# Estimates from a network trained on simulations (not first-principles results)

With ML-HSE06, we obtain for Ru3Al2Si3 in P1 a predicted VBM–CBM gap of 0.72 eV.

With ML-HSE06, we obtain for Sc2Ti3O9 in Pmmm a predicted VBM–CBM gap of 3.24 eV.

Calculations on Zn$_2$GeO$_3$ in C2/c with ML-HSE06 yield a predicted VBM–CBM gap of 3.13 eV.

With ML-HSE06, we obtain for Sn3Te2Si2 in C2/m a predicted VBM–CBM gap of 0.00 eV.

Calculations on K$_4$Li$_3$Tl$_2$Y$_3$F$_{18}$ in P$\bar{3}$m1 with ML-DD-r²SCANH with spin-orbit coupling yield a predicted VBM–CBM gap of 8.37 eV.

With ML-HSE06, we obtain for Ga$_6$Ni$_{16}$Ge$_3$Ir$_8$ in P$\bar{6}$m2 a predicted VBM–CBM gap of 0.00 eV.

With ML-DD-r²SCANH with spin-orbit coupling, we obtain for Tl3VSe4 in Pnma a predicted VBM–CBM gap of 1.99 eV.

With ML-HSE06, we obtain for Cu$_2$Ni$_3$S$_4$ in P$\bar{1}$ a predicted VBM–CBM gap of 0.09 eV.

With ML-HSE06, we obtain for Cd3Te10Mo6Pb3S6 in I4mm a predicted VBM–CBM gap of 0.74 eV.

Calculations on ThMnSbN in C2/m with ML-HSE06 yield a predicted VBM–CBM gap of 0.62 eV.

With ML-HSE06, we obtain for Ag2ThBr8 in C2/m a predicted VBM–CBM gap of 2.75 eV.

With ML-HSE06, we obtain for K2Cd3Bi6H2Se13 in P-1 a predicted VBM–CBM gap of 1.65 eV.

Calculations on Li3Rb(NO3)4 in R32 with ML-HSE06 yield a predicted VBM–CBM gap of 5.01 eV.

Calculations on LiZn$_3$InTe$_5$ in P$\bar{1}$ with ML-DD-RSH-CAM with spin-orbit coupling yield a predicted VBM–CBM gap of 2.28 eV.

With ML-HSE06, we obtain for BaBiO(BO3) in C2/m a predicted VBM–CBM gap of 4.41 eV.

With ML-HSE06, we obtain for InBrF$_2$ in Imma a predicted VBM–CBM gap of 2.99 eV.